N1 Sn2 Y1 Zr4 [P-3m1] / ML-DFT (r2SCAN) / absorption of a small sphere in water (400 to 700 nm) 15.2 μm²/μm³
Dy1 Pt1 Si1 [P-6m2] / ML-DFT (r2SCAN) / daylight through a 10 nm film 43.0 %
Ba4 Na5 Pt2 [P2/m] / ML-r2SCAN+rVV10 / resistivity times mean free path 39.1 ×10⁻¹⁶ Ω m²
K1 O3 Ti2 [P-3m1] / ML-DFT (r2SCAN) / absorption of a small sphere in water (700 to 1350 nm) 8.9 μm²/μm³